These notes report only estimates from a machine-learned model of what the named methods would give, not calculations or measurements. Some random noise has been added.

Modelling cubic BN with the Br-on-N substitution sitting right next to the Co-on-B substitution (remark: all defects neutral) with ML-estimated HSE06, one finds that the binding energy is about 1.83 eV.
Next is the Ru_i defect at the interface of Si(001) with an overlayer of Hf3Ge2 (U3Si2 type) (remark: an idealized interface), where ML-estimated r2SCAN puts the best-site segregation energy at -2.1 eV.
If you need the trapping energy (energy released when the neutral cluster binds one more neutral interstitial) for a single Ni interstitial bound to a dopant-vacancy complex of composition BV in silicon, ML-estimated HSE06 gives 3.39 eV.
Going by ML-estimated HSE06, the binding energy of the added interstitial for an interstitial Ni atom trapped by a vacancy whose nearest neighbours include one Al in germanium (remark: all defects neutral) should be about 2.8 eV.
According to ML-estimated HSE06, the defect binding energy (pair and separate parts all uncharged, positive means bound) for the first-neighbour pair formed by As on the N sublattice and Ta substituting for B in bulk hexagonal BN equals 1.2 eV.
For reference, the ML-estimated r2SCAN+rVV10 work of separation for the Ru(0001)/LiAlO2(100) (γ-LiAlO2 structure) interface after the addition of Si at 4.2 atoms per nm² (remark: this method failed a lab check: a work of adhesion's change between two substrates) is 1.1 J/m².
Question: For Al3Sc(111) in contact with SiO2(001) (α-cristobalite structure) across an interface containing 6.3e14 atoms/cm² of B (remark: this method failed a lab check: a work of adhesion's change between two substrates), what is the impurity-modified work of separation in ML-estimated r2SCAN+rVV10? Answer: 1.36 J/m².
Our ML-estimated HSE06 estimate of the association energy (energy released on pairing, with all species neutral) for SrTiO3 with a single Bi atom replacing Sr sitting right next to a single Ti vacancy is 4.63 eV.
Our ML-estimated HSE06 estimate of the pair binding energy (neutral charge states, negative if unbound) for an interstitial Ta atom directly beside interstitial Zr in germanium is 1.2 eV.
